Properties predicted by machine learning for materials that may not exist (not simulated directly)

Compound & Symmetry & Case & Theory & Vacuum work function [eV] \\
\hline
TaRuBe2 & Fm-3m & (110) surface & ML-r2SCAN & 4.69 \\